Machine-learning estimates, not calculations

According to ML-estimated r2SCAN+rVV10, P42/mnm Ti2N(210) on P213 CoSi(111) has a work of separation of 4.41 J/m².
At the ML-estimated r2SCAN+rVV10 level, P3̄m1 BaMg₂As₂(0001) covered by P3̄m1 La₂O₃(0001) shows a work of separation of 1.02 J/m².
According to ML-estimated r2SCAN+rVV10, Fd3̄m MgSc₂S₄(110) covered by Fd3̄m ZrMo₂(110) (remark: this method failed a lab check: work of separation) has a work of separation of 2.43 J/m².
At the ML-estimated r2SCAN+rVV10 level, Fm3̄m Rh(100) covered by P6₃/mmc Co(0001) shows a work of separation of 4.7 J/m².
At the ML-estimated r2SCAN+rVV10 level, Pa3̄ PtP₂(100) covered by I4̄ ZnIn₂Se₄(001) shows a work of separation of 1.04 J/m².
According to ML-estimated r2SCAN+rVV10, Pnma YCuS₂(001) covered by P6/mmm TiB₂(0001) (remark: this method failed a lab check: work of separation) has a work of separation of 2.59 J/m².
At the ML-estimated r2SCAN+rVV10 level, P4/mmm TiAl(101) covered by Fm3̄m Ir(110) shows a work of separation of 5.6 J/m².
According to ML-estimated r2SCAN+rVV10, P63/mmc Tl(10-10) on I4/mcm Cr5B3(001) has a work of separation of 2.28 J/m².